Approximate values from a learned model for possibly hypothetical materials (not simulated directly)

ML-r2SCAN+rVV10 and r2SCAN gives SrGe3Se4 (Pm, No. 6) an elastic tensor component C11 of 74 GPa. ML-r2SCAN+U gives a MoVFeO7(010) slab (P-1, No. 2) a predicted electronic band gap of the surface of 2.59 eV. ML-r2SCAN with HSE06 band edges gives S on Hg's site in HgZnS2 (Pna21) (in the growth that favours it most) (remark: further charges may be stable) a formation energy at the VBM for charge state +2 of 0.90 eV. ML-DFT (r2SCAN) predicts that ReAl3O8 (P21/c, No. 14) has an energy span of the magnon dispersion of 40 meV. ML-DFT (r2SCAN) gives DyNiGa4 (Pmc21) a B/G ratio of 1.87. ML-DFT (r2SCAN) gives Ra3InBr3F6 (P63/m) a highest polar longitudinal optical phonon frequency of 430 cm^-1. ML-r2SCAN+rVV10 shifted to the HSE06 gap gives Al2GaRbCl8 (R-3, No. 148) a direct absorption coefficient at 589 nm of 0.0 per μm. ML-r2SCAN shifted to the HSE06 gap gives NH4ScP2O7 (P21/c, No. 14) a long-wavelength limit of the optical refractive index n∞ of 1.60.